* intermetallic Cu3ZnGa in Cmcm: ML-DFT-r2SCAN position of the lowest plasmon resonance 13.9 eV
* Si8Ag2Al in C2/m: ML-DFT-r2SCAN position of the lowest plasmon resonance 16.6 eV
* Y4ZnC2Sn in P-6m2: ML-DFT-r2SCAN position of the lowest plasmon resonance 12.6 eV
* Os2FeSi in P-3m1: ML-DFT-r2SCAN position of the lowest plasmon resonance 23.4 eV
* intermetallic Ca5Mg5Zn2 in C2/m: ML-DFT-r2SCAN position of the lowest plasmon resonance 10.3 eV
* intermetallic Ca2La2ScIr3 in Immm: ML-DFT-r2SCAN position of the lowest plasmon resonance 10.9 eV
* intermetallic Y3Sn4Al2 in C2/m: ML-DFT-r2SCAN position of the lowest plasmon resonance 14.0 eV
* CrTe6Ga in P4/mmm: ML-DFT-r2SCAN position of the lowest plasmon resonance 16.9 eV
* intermetallic Ca2MgInAg in Fm-3m: ML-DFT-r2SCAN position of the lowest plasmon resonance 10.2 eV
* ordered Y3CS1.5Se0.5 in C2/m: ML-DFT-r2SCAN position of the lowest plasmon resonance 1.4 eV
* Sr6Mn4Al5Sb12Pt19 in P321: ML-DFT-r2SCAN position of the lowest plasmon resonance 14.4 eV
* ZrTiZn2Cu2Pt2 in C2/m: ML-DFT-r2SCAN position of the lowest plasmon resonance 13.9 eV